According to ML-r2SCAN+rVV10, K2UTl3Br12 (space group P31m) has a predicted band gap of 0.95 eV.